Estimates from a network trained on simulations.

Compound & Space group & Method & Result \\
\hline
monoclinic Cs$_3$RbPb$_4$Cl$_{12}$ & P2$_1$, no. 4 & ML-HSE & electronic permittivity 3.40 \\
orthorhombic Er$_2$Sc$_2$B$_3$CO$_{12}$ & Pbca, no. 61 & ML-r2SCANh & electronic permittivity 3.44 \\
Rb2MgTiO6 & P21/c & ML-PBEsol+U & electronic permittivity 3.09 \\
monoclinic Mg$_3$AlN$_3$ & P2$_1$/c, no. 14 & ML-HSE & electronic permittivity 4.51 \\
orthorhombic CaAlBO$_4$ & Pnma, no. 62 & ML-r²SCAN & electronic permittivity 2.95 \\
monoclinic C$_{15}$H$_{10}$O$_3$ & Cc, no. 9 & ML-HSE & electronic permittivity 3.12 \\
monoclinic Y$_4$Sc$_2$S$_9$ & P2$_1$/m, no. 11 & ML-r2SCAN and r2SCAN+rVV10 & electronic permittivity 6.93 \\
monoclinic Hg$_3$Ga$_2$S$_2$F$_4$ & C2/m, no. 12 & ML-HSEsol & electronic permittivity 4.94 \\
AlGa2Te3 & P31m & ML-r2SCAN and r2SCAN+rVV10 & electronic permittivity 8.1 \\
InGaAl2S4 & I422 & ML-r²SCAN & electronic permittivity by r2SCAN 8.5 \\
monoclinic Sb$_{15}$S$_7$I$_3$O$_{14}$ & P2$_1$/c, no. 14 & ML-r²SCAN & electronic permittivity 6.98 \\
ScTi6Sn4SbO24 & Cmm2 & ML-r²SCAN & electronic permittivity by r2SCAN 5.17 \\
monoclinic VIn$_3$Si$_2$S$_2$O$_{15}$ & P2$_1$, no. 4 & ML-HSE & electronic permittivity 3.07 \\
tetragonal LuZn$_3$Ru$_3$F$_{21}$ & P42$_1$2, no. 90 & ML-PBE0 & electronic permittivity 2.41 \\
ScGa7N8 & Pm & ML-r²SCAN & electronic permittivity 5.58 \\
SrTeO4 & Pbcn & ML-r2SCANh & electronic permittivity 3.02 \\
NaAgCd2F6 & Pmc21 & ML-HSE & electronic permittivity 2.43 \\
tetragonal gallium vanadate & I$\bar{4}$2m, no. 121 & ML-r²SCAN & electronic permittivity by r2SCAN 3.08 \\
triclinic Gd$_2$Mo$_4$O$_{15}$ & P$\bar{1}$, no. 2 & ML-r²SCAN & electronic permittivity by r2SCAN 3.86 \\
orthorhombic Li$_4$P$_2$Se$_6$ & Cmce, no. 64 & ML-HSE & electronic permittivity 5.54 \\
triclinic Ca$_3$HfSi$_2$O$_9$ & P$\bar{1}$, no. 2 & ML-r²SCAN & electronic permittivity 3.13 \\
orthorhombic GaGe$_3$N$_5$ & Pmmn, no. 59 & ML-r²SCAN & electronic permittivity 5.15 \\
LaMg3P3 & P63/mmc & ML-r²SCAN & electronic permittivity by r2SCAN 8.2 \\
CaSc4O7 & C2/c & ML-HSE & electronic permittivity 3.27 \\